MgMoN2 (10-12) [P63/mmc] on a KMgH3 (110) [Pm-3m] substrate by ML-r2SCAN+rVV10 with HSE06 band edges -> valence band offset of MgMoN2 with respect to KMgH3 2.69 eV
Xe (110) [Fm-3m] on a TmOI (001) [P4/nmm] substrate by ML-r2SCAN+rVV10 with HSE06 band edges (remark: 4f levels left out) -> valence band offset of Xe with respect to TmOI -1.50 eV
Si (100) [Fd-3m] on a KPrO2 (10-14) [R-3m] substrate by ML-r2SCAN+rVV10 with HSE06 band edges (remark: 4f levels left out) -> valence band offset of Si with respect to KPrO2 2.86 eV
In2Ge2O7 (010) [C2/m] on a CaMg2As2 (0001) [P-3m1] substrate, lattice match 2 by ML-r2SCAN+rVV10 with HSE06 band edges -> valence band offset of In2Ge2O7 with respect to CaMg2As2 -3.53 eV
SrTe (100) [Fm-3m] on a ZnSe (110) [F-43m] substrate by ML-r2SCAN+rVV10 with HSE06 band edges -> valence band offset of SrTe with respect to ZnSe 0.72 eV
BaO (100) [Fm-3m] on an As2SO6 (001) [P21212] substrate by ML-r2SCAN+rVV10 with HSE06 band edges -> valence band offset of BaO with respect to As2SO6 1.74 eV
La2Si2O7 (001) [P21/c] on a GaSb (110) [F-43m] substrate by ML-r2SCAN+rVV10 with HSE06 band edges -> valence band offset of La2Si2O7 with respect to GaSb -3.87 eV
I-42d SiO2(100) on F-43m InAs(110) by ML-r2SCAN+rVV10 with HSE06 band edges -> valence band offset of SiO2 with respect to InAs -4.01 eV